{"compound": "As-S-Sb-P glass (26 at.% S, 24 at.% Sb and 10 at.% P, balance As)", "method": "ML-r2SCAN with HSE06's shift", "remark": "a learned potential made the glass; this method failed a lab check", "predicted E_Tauc [eV]": 0.79}
{"compound": "amorphous Hf81Ti11Si8 oxide", "method": "ML-r2SCAN with HSE06's shift", "remark": "a learned potential made the glass; this method failed a lab check", "predicted E_Tauc [eV]": 4.40}
{"compound": "Si27.8Zr6.1O62.8N3.3 glass", "method": "ML-r2SCAN with HSE06's shift", "remark": "a learned potential made the glass; this method failed a lab check", "predicted E_Tauc [eV]": 5.44}
{"compound": "magnesium lanthanum niobium oxide glass (Mg0.66La0.21Nb0.13O1.3)", "method": "ML-r2SCAN with HSE06's shift", "remark": "a learned potential made the glass; this method failed a lab check", "predicted E_Tauc [eV]": 4.63}
{"compound": "Se-Te-Mg-As glass (38 at.% Te, 14 at.% Mg and 7 at.% As, balance Se)", "method": "ML-r2SCAN with HSE06's shift", "remark": "a learned potential made the glass; this method failed a lab check", "predicted E_Tauc [eV]": 0.97}
{"compound": "strontium aluminum silicon lanthanum oxide glass (Sr0.35Al0.28Si0.24La0.13O1.445)", "method": "ML-r2SCAN with HSE06's shift", "remark": "a learned potential made the glass; this method failed a lab check", "predicted E_Tauc [eV]": 5.83}
{"compound": "bismuth silicon oxide glass (Bi0.55Si0.45O1.725)", "method": "ML-r2SCAN with HSE06's shift", "remark": "a learned potential made the glass; this method failed a lab check", "predicted E_Tauc [eV]": 3.96}
{"compound": "Si-Ca-O glass (cation ratio Si:Ca = 87:13)", "method": "ML-r2SCAN with HSE06's shift", "remark": "a learned potential made the glass; this method failed a lab check", "predicted E_Tauc [eV]": 7.06}
{"compound": "amorphous Si48Nb37Y15 oxide", "method": "ML-r2SCAN with HSE06's shift", "remark": "a learned potential made the glass; this method failed a lab check", "predicted E_Tauc [eV]": 4.62}
{"compound": "Te-Si-Ge glass (26 at.% Si and 19 at.% Ge, balance Te)", "method": "ML-r2SCAN with HSE06's shift", "remark": "a learned potential made the glass; this method failed a lab check", "predicted E_Tauc [eV]": 0.86}
{"compound": "strontium aluminum titanium oxide glass (Sr0.54Al0.35Ti0.11O1.285)", "method": "ML-r2SCAN with HSE06's shift", "remark": "a learned potential made the glass; this method failed a lab check", "predicted E_Tauc [eV]": 4.83}
{"compound": "(Zr0.75Si0.2Hf0.05)O2 glass", "method": "ML-r2SCAN with HSE06's shift", "remark": "a learned potential made the glass; this method failed a lab check", "predicted E_Tauc [eV]": 5.25}
{"compound": "Nb-Ge-O glass (cation ratio Nb:Ge = 83:17)", "method": "ML-r2SCAN with HSE06's shift", "remark": "a learned potential made the glass; this method failed a lab check", "predicted E_Tauc [eV]": 4.24}
{"compound": "Se-Ge-Te-S glass (27 at.% Ge, 14 at.% Te and 13 at.% S, balance Se)", "method": "ML-r2SCAN with HSE06's shift", "remark": "a learned potential made the glass; this method failed a lab check", "predicted E_Tauc [eV]": 1.41}
{"compound": "hafnium silicon magnesium aluminum oxide glass (Hf0.64Si0.13Mg0.12Al0.11O1.825)", "method": "ML-r2SCAN with HSE06's shift", "remark": "a learned potential made the glass; this method failed a lab check", "predicted E_Tauc [eV]": 5.70}
{"compound": "hafnium titanium zirconium phosphorus oxide glass (Hf0.72Ti0.13Zr0.09P0.06O2.03)", "method": "ML-r2SCAN with HSE06's shift", "remark": "a learned potential made the glass; this method failed a lab check", "predicted E_Tauc [eV]": 4.39}
{"compound": "silicon phosphorus oxide glass (Si0.67P0.33O2.165)", "method": "ML-r2SCAN with HSE06's shift", "remark": "a learned potential made the glass; this method failed a lab check", "predicted E_Tauc [eV]": 7.74}
{"compound": "amorphous Zr79Cu21 oxide", "method": "ML-r2SCAN with HSE06's shift", "remark": "a learned potential made the glass; this method failed a lab check", "predicted E_Tauc [eV]": 4.36}
{"compound": "amorphous B23Ge22P7Te48", "method": "ML-r2SCAN with HSE06's shift", "remark": "a learned potential made the glass; this method failed a lab check", "predicted E_Tauc [eV]": 0.74}
{"compound": "silicon aluminum titanium boron oxide glass (Si0.37Al0.33Ti0.19B0.11O1.78)", "method": "ML-r2SCAN with HSE06's shift", "remark": "a learned potential made the glass; this method failed a lab check", "predicted E_Tauc [eV]": 4.51}
{"compound": "Ge-Se-Sb glass (31 at.% Se and 30 at.% Sb, balance Ge)", "method": "ML-r2SCAN with HSE06's shift", "remark": "a learned potential made the glass; this method failed a lab check", "predicted E_Tauc [eV]": 0.38}
{"compound": "amorphous Al98Na2 oxide", "method": "ML-r2SCAN with HSE06's shift", "remark": "a learned potential made the glass; this method failed a lab check", "predicted E_Tauc [eV]": 5.48}
{"compound": "Si27.5Al10.2O46.8N15.6 glass", "method": "ML-r2SCAN with HSE06's shift", "remark": "a learned potential made the glass; this method failed a lab check", "predicted E_Tauc [eV]": 5.73}
{"compound": "titanium lanthanum tantalum oxide glass (Ti0.37La0.32Ta0.31O1.995)", "method": "ML-r2SCAN with HSE06's shift", "remark": "a learned potential made the glass; this method failed a lab check", "predicted E_Tauc [eV]": 4.46}
{"compound": "silicon zirconium aluminum oxide glass (Si0.59Zr0.21Al0.2O1.9)", "method": "ML-r2SCAN with HSE06's shift", "remark": "a learned potential made the glass; this method failed a lab check", "predicted E_Tauc [eV]": 5.81}
{"compound": "Te20.8Hf17.7O30.8N30.8 glass", "method": "ML-r2SCAN with HSE06's shift", "remark": "a learned potential made the glass; this method failed a lab check", "predicted E_Tauc [eV]": 2.67}
{"compound": "Te-Ge-In glass (19 at.% Ge and 9 at.% In, balance Te)", "method": "ML-r2SCAN with HSE06's shift", "remark": "a learned potential made the glass; this method failed a lab check", "predicted E_Tauc [eV]": 0.61}
{"compound": "(Al0.57La0.22Bi0.21)2O3 glass", "method": "ML-r2SCAN with HSE06's shift", "remark": "a learned potential made the glass; this method failed a lab check", "predicted E_Tauc [eV]": 4.07}
{"compound": "Si-Ge-Te glass (34 at.% Ge and 20 at.% Te, balance Si)", "method": "ML-r2SCAN with HSE06's shift", "remark": "a learned potential made the glass; this method failed a lab check", "predicted E_Tauc [eV]": 0.70}
{"compound": "amorphous Y69Al22La9 oxide", "method": "ML-r2SCAN with HSE06's shift", "remark": "a learned potential made the glass; this method failed a lab check", "predicted E_Tauc [eV]": 5.43}
{"compound": "amorphous Ge10Si14As8Se68", "method": "ML-r2SCAN with HSE06's shift", "remark": "a learned potential made the glass; this method failed a lab check", "predicted E_Tauc [eV]": 1.85}
{"compound": "tantalum aluminum gallium titanium oxide glass (Ta0.59Al0.25Ga0.09Ti0.07O2.125)", "method": "ML-r2SCAN with HSE06's shift", "remark": "a learned potential made the glass; this method failed a lab check", "predicted E_Tauc [eV]": 4.61}